Estimated by a model fitted to DFT

estimated r2SCAN+rVV10 run on Fm-3m ScB12(110) on Pm-3m VIr3(110) finished: work of separation = 5.12 J/m²
estimated r2SCAN+rVV10 run on Pm-3m AuZn(111) on Cc Cu2GeS3(010) (remark: this method failed a lab check: work of separation) finished: work of separation = 1.32 J/m²
estimated r2SCAN+rVV10 run on α-Ti3SiC2(0001)/cubic CoCr2O4(111) junction (remark: this method failed a lab check: work of separation) finished: work of separation = 3.37 J/m²
estimated r2SCAN+rVV10 run on hexagonal Hf5Si3(0001)/CsCl-type HoHg(111) junction finished: work of separation = 2.9 J/m²
estimated r2SCAN+rVV10 run on hexagonal NbSe2(0001)/pyrite-type CuS2(100) junction finished: work of separation = 0.33 J/m²
estimated r2SCAN+rVV10 run on hexagonal TiSe(10-10)/cubic ThN(111) junction finished: work of separation = 2.05 J/m²
estimated r2SCAN+rVV10 run on orthorhombic Cu2GeTe3(010)/hexagonal ZnS(10-10) [4H polytype] junction (remark: this method failed a lab check: work of separation) finished: work of separation = 0.44 J/m²
estimated r2SCAN+rVV10 run on In(101) on Ta3N5(110) (pseudobrookite structure) (remark: this method failed its lab check) finished: work of separation = 0.9 J/m²